Within ML-r²SCAN, crystalline W3Sc on an amorphous HfSiO4 substrate (remark: a learned potential made the glass) is found to have a work of adhesion Wad for rigid separation of 2.8 J/m². Within ML-r²SCAN+rVV10, glassy (Ga2O3)0.429(HfO2)0.314(MgO)0.257 (remark: a learned potential made the glass) is found to have an E of 122 GPa. amorphous As97Sc3 oxynitride with 27% N was studied in ML-r²SCAN (remark: a learned potential made the glass), where its energy of formation per atom equals -1.4 eV/atom. Within ML-r²SCAN with HSE06 band edges, PdSn3 on H-terminated diamond(001) (remark: this method failed a lab check) is found to have an electron injection barrier of 4.9 eV. An Al-for-Mg substitution in orthorhombic calcium magnesium oxide (Ca3MgO4) (space group No. 65) was studied in ML-DD-RSH-CAM (remark: further charges may be stable), where its (+/0) CTL above the VBM equals 6.4 eV. Within ML-r²SCAN, a neutral Te-site vacancy in tetragonal palladium gold molybdenum telluride (Pd2Au2MoTe5) (space group No. 123) (in the tellurium-rich limit) is found to have an E_f of 1.8 eV. Within ML-r²SCAN, Pd in W at 600 K is found to have a segregation free energy at grain boundaries (ΔF_seg) of -1.5 eV. glassy Si0.61B0.39O0.637N0.779 was studied in ML-r²SCAN+rVV10 (remark: a learned potential made the glass), where its ΔE_form equals -1.7 eV/atom.